Surrogate-model predictions

At the ML-HSE level, a pair made of Si-site N and Si-site Fe in zinc blende SiGe (an ordered alloy) (remark: shallow levels aren't counted) shows an acceptor ionization energy (-/0) of 0.68 eV. At the surrogate HSE level, a pair made of a substitutional W atom and a substitutional Ge atom in cubic diamond (carbon) shows a binding energy of the complex ((Ge_C-W_C)′ from Ge_C^× + W_C′, > 0 is attractive) of -0.21 eV. According to ML-HSE, a pair made of a N interstitial and O-site C in tetragonal rutile tin(IV) oxide has a binding energy of the complex ((C_O-N_i)^••• from C_O^•• + N_i^•, > 0 is attractive) of 2.55 eV. At the estimated HSE level, interstitial As diffusion in corundum aluminum(III) oxide [R-3c, #167] (q = 0) shows a migration barrier of 1.57 eV. At the estimated HSE level, a pair made of a vanadium interstitial and C-site F in 4H-carborundum [P63mc, #186] shows a binding energy of the complex ((F_C-vanadium_i)^•••• from F_C^•• + vanadium_i^••, > 0 is attractive) of -0.59 eV. According to ML-HSE, a pair made of Zn-site Sn and Zn-site Be in wurtzite zinc monoxide (remark: shallow levels aren't counted) has a donor ionization energy (0/+) of 0.02 eV. According to surrogate HSE, Sr on Hf's site next to Te on O's site in monoclinic HfO2 [P21/c] has a binding energy of the complex ((Sr_Hf-Te_O)^•• from Sr_Hf′′ + Te_O^••••, > 0 is attractive) of 3.08 eV. According to surrogate HSE, a pair made of Zn-site Sn and Zn-site Ni in zinc blende ZnS (remark: shallow levels aren't counted) has a (0/+) charge transition level above the VBM of 1.88 eV.